Machine-learning estimates, not calculations

formula	space group	system	theory	remark	result
4H-SiC	-	pair made of C-site Cl and a vanadium interstitial	ML-predicted hybrid DFT (HSE06)	-	binding energy E_b (isolated defects minus complex) for E_F at the VBM -2.67 eV
monoclinic HfO2	P21/c	Y on Hf's site next to interstitial N	ML-predicted hybrid DFT (HSE06)	-	binding energy E_b (isolated defects minus complex) for Fermi level at the host's own trapped hole's level 0.57 eV
α-Al2O3	R-3c	Cd on Al's site next to Mg on Al's site	surrogate hybrid DFT (HSE06)	shallow levels aren't counted	E(+2/+1) - E_VBM 0 eV
cubic In2O3	-	Ge_In–Cl_i complex	ML-predicted hybrid DFT (HSE06)	-	binding energy E_b (isolated defects minus complex) for (Ge_In-Cl_i)^{+2} from Ge_In^{+1} + Cl_i^{+1} -0.14 eV
alpha-GaN	-	As_N–O_i complex	ML-estimated hybrid DFT (HSE06)	-	binding energy E_b (isolated defects minus complex) for (As_N-O_i)^{+3} from As_N^{+1} + O_i^{+1} + h⁺ 1.16 eV
A-La2O3	-	Ga_La–Hf_La complex	ML-hybrid DFT (HSE06)	-	binding energy E_b (isolated defects minus complex) for (Ga_La-Hf_La)^{-3} from Ga_La^{-2} + Hf_La^{-1} 0.3 eV
rutile GeO2	-	Fe hopping between interstitial positions, charge state +2	ML-predicted DFT (r2SCAN)	-	migration barrier 0.91 eV
rhombohedral LaAlO3	R-3c	Ga_La–Mg_Al complex	estimated hybrid DFT (HSE06)	shallow levels aren't counted	E(0/-1) - E_VBM 0.59 eV
diamond-cubic Ge	Fd-3m	interstitial Fe next to interstitial H	surrogate hybrid DFT (HSE06)	-	binding energy E_b (isolated defects minus complex) for neutral pair from neutral constituents 1.45 eV
zinc-blende GaAs	F-43m	Ba on Ga's site next to interstitial Li	ML-hybrid DFT (HSE06)	-	binding energy E_b (isolated defects minus complex) for neutral pair from neutral constituents 1.57 eV
w-AlN	-	Cl_N–V_N complex	estimated hybrid DFT (HSE06)	shallow levels aren't counted	E(+1/0) - E_VBM 4.28 eV
monoclinic Ga2O3	-	Ca_Ga–V_O complex	estimated hybrid DFT (HSE06)	-	binding energy E_b (isolated defects minus complex) for neutral pair from neutral constituents 2.38 eV